According to ML-HSE, the (031) surface of RbH2Cl in Pmmn (from the bulk band edges) has a valence band maximum below the vacuum level of 7.06 eV.
At the ML-HSE level, the (11-20) surface of LaGa2BiTe4 in R-3m (from the bulk band edges) shows a valence band maximum below the vacuum level of 4.37 eV.
According to ML-r²SCAN, the (0001) surface of Rb3DyNb2O8 in P-3m1 (from the bulk band edges) (remark: 4f levels left out) has a valence band maximum below the vacuum level of 6.26 eV.
At the ML-r²SCAN level, the (011) surface of ScSbO4 in P2/c (from the bulk band edges) shows a valence band maximum below the vacuum level of 7.16 eV.
At the ML-r²SCAN level, the (20-1) surface of Ba2Ag(VO4)2 in C2/m (from the bulk band edges) shows a valence band maximum below the vacuum level of 5.05 eV.
According to ML-HSE, the (100) surface of Sr2P2S6 in P21/c (from the bulk band edges) has a valence band maximum below the vacuum level of 6.51 eV.
According to ML-r2SCAN+rVV10, the (010) surface of RbHgScTe3 in Cmcm (from the bulk band edges) has a valence band maximum below the vacuum level of 2.73 eV.
According to ML-r²SCAN, the (101) surface of In4SbAsP2 in I-42d (from the bulk band edges) has a valence band maximum below the vacuum level of 4.96 eV.
According to ML-r²SCAN, the (100) surface of lead diselenide (PbSe2) in Pa-3 (from the bulk band edges) has a valence band maximum below the vacuum level of 4.12 eV.
At the ML-r2SCAN+rVV10 level, the (011) surface of ScPSe4 in P-1 (from the bulk band edges) shows a valence band maximum below the vacuum level of 6.11 eV.
According to ML-HSE, the (10-11) surface of Ag2SnAs2S6 in P-3 (from the bulk band edges) has a valence band maximum below the vacuum level of 6.19 eV.
According to ML-r²SCAN, the (001) surface of Sr3CeThPbS8 in P21 (from the bulk band edges) has a valence band maximum below the vacuum level of 4.60 eV.
At the ML-r²SCAN level, the (211) surface of Cs2KGaF6 in Fm-3m (from the bulk band edges) shows a valence band maximum below the vacuum level of 8.01 eV.
According to ML-HSE, the (0001) surface of Al6WO12 in R-3 (from the bulk band edges) has a valence band maximum below the vacuum level of 8.43 eV.
According to ML-HSE, the (100) surface of AgHg3Bi5Se3S8 in C2 (from the bulk band edges) has a valence band maximum below the vacuum level of 5.60 eV.
At the ML-r2SCAN+rVV10 level, the (110) surface of Mg3GeAs2O6 in Pnma (from the bulk band edges) shows a valence band maximum below the vacuum level of 5.33 eV.
At the ML-r²SCAN level, the (131) surface of lanthanum oxysulphide (La2O2S) in C2/m (from the bulk band edges) shows a valence band maximum below the vacuum level of 5.10 eV.
At the ML-r²SCAN level, the (10-10) surface of Ra2SrS3 in P-3m1 (from the bulk band edges) shows a valence band maximum below the vacuum level of 4.28 eV.
At the ML-r2SCAN+rVV10 level, the (010) surface of KCuMgS2 in P2/c (from the bulk band edges) shows a valence band maximum below the vacuum level of 4.29 eV.
According to ML-r2SCAN+U, the (10-10) surface of K3FeAs2O6 in P-3m1 (from the bulk band edges) has a valence band maximum below the vacuum level of 3.95 eV.
At the ML-r²SCAN level, the (110) surface of RhTiSbO6 in P42nm (from the bulk band edges) shows a valence band maximum below the vacuum level of 6.93 eV.
At the ML-HSE level, the (201) surface of Cs2PdH4 in P42/mnm (from the bulk band edges) shows a valence band maximum below the vacuum level of 5.06 eV.
At the ML-HSE level, the (011) surface of VAs2O5 in Pnma (from the bulk band edges) shows a valence band maximum below the vacuum level of 6.52 eV.
According to ML-HSE, the (110) surface of LiBaB3S6 in Cc (from the bulk band edges) has a valence band maximum below the vacuum level of 6.76 eV.